Machine-learning estimates for real and hypothetical materials:

Compound & Functional & Remark & Work of separation [J m-2] \\
\hline
Cmcm FeAl6(001) on Im-3m W(110) & ML-r2SCAN+rVV10 & this method failed a lab check & 4.26 \\
cubic NiAl(110) grown on orthorhombic AlGaN$_2$(010) [wurtzite (10-10)], fit 3 & ML-r2SCAN+rVV10 & this method failed a lab check & 2.15 \\
cubic Rh$_2$P(111) grown on cubic ZrN(100) & ML-r2SCAN+rVV10 & this method failed a lab check & 2.62 \\
rhombohedral Sb(0001) grown on cubic Rb$_2$TeCl$_6$(111) & ML-r2SCAN+rVV10 & this method failed a lab check & 0.22 \\
cubic Nb$_3$Te(111) grown on cubic InTe(111) & ML-r2SCAN+rVV10 & this method failed a lab check & 2.63 \\
tetragonal Mo$_2$N(001) grown on orthorhombic Cu$_3$Ge(001) & ML-r2SCAN+rVV10 & this method failed a lab check & 2.59 \\
tetragonal Na$_2$HgO$_2$(001) grown on trigonal Sb$_2$Te(0001) & ML-r2SCAN+rVV10 & this method failed a lab check & 0.30 \\
Pbcn Mo2C(101) on P-6m2 MoP(10-11) & ML-r2SCAN+rVV10 & this method failed a lab check & 4.42 \\